Machine-learning estimates, not calculations

## 3C-silicon carbide [F4̄3m], Bi atom occupying a Si lattice site complexed with a Te atom occupying a C lattice site
estimated DFT-HSE06 results
binding energy Eb for Fermi energy at the conduction band edge (positive means attraction): -0.88 eV

## alpha-alumina [R3̄c], B atom occupying an Al lattice site complexed with a Hf atom occupying an Al lattice site
estimated DFT-HSE06 results
binding energy Eb for neutral defects (positive means attraction): 0.9 eV

## ferroelectric orthorhombic hafnium oxide, Mo atom occupying a Hf lattice site complexed with interstitial Cu
ML-DFT-HSE06 results
remark: shallow levels aren't counted
(+/0) level relative to the valence band maximum: 4.25 eV

## β-Ga2O3 [C2/m], Na on Ga's site next to Sn on Ga's site
ML-predicted DFT-HSE06 results
remark: shallow levels aren't counted
(+/0) level relative to the valence band maximum: 0.82 eV

## HfZrO₄ (HZO) [Pc], K atom occupying a Zr lattice site complexed with interstitial H, chemically ordered alloy
surrogate DFT-HSE06 results
remark: shallow levels aren't counted
(2-/4-) level relative to the valence band maximum: 4.28 eV

## wurtzite zinc oxide [P6₃mc], B atom occupying a Zn lattice site complexed with a F atom occupying an O lattice site
ML-estimated DFT-HSE06 results
binding energy Eb for B_Zn (q = +1) + F_O (q = +1) -> (B_Zn–F_O) (q = +2) (positive means attraction): -0.25 eV

## wurtzite aluminum nitride [P6₃mc], C atom occupying a N lattice site complexed with a Mn atom occupying an Al lattice site
estimated DFT-HSE06 results
binding energy Eb for C_N (q = 0) + Mn_Al (q = 0) -> (C_N–Mn_Al) (q = 0) (positive means attraction): 1.32 eV

## alpha-quartz GeO2 [P3121], Ca on Ge's site next to Cl on O's site
ML-estimated DFT-HSE06 results
remark: shallow levels aren't counted
(2+/+) level's depth below the conduction band minimum: 5.1 eV

## diamond cubic Si [Fd-3m], S on Si's site next to interstitial Li
estimated DFT-HSE06 results
remark: shallow levels aren't counted
(+/0) level relative to the valence band maximum: 1.05 eV

## wurtzite beryllium oxide, Si atom occupying a Be lattice site complexed with interstitial Na
ML-predicted DFT-HSE06 results
remark: shallow levels aren't counted
(2-/3-) level's depth below the conduction band minimum: 1.03 eV

## sinoite (disilicon dinitride oxide), Ti atom occupying a Si lattice site complexed with interstitial F
ML-predicted DFT-HSE06 results
remark: shallow levels aren't counted
(3-/4-) level relative to the valence band maximum: 6.55 eV

## zinc-blende GaAs [F-43m], N on As's site next to Re on Ga's site
ML-DFT-HSE06 results
binding energy Eb for N_As (q = 0) + Re_Ga (q = +2) -> (N_As–Re_Ga) (q = +2) (positive means attraction): -0.05 eV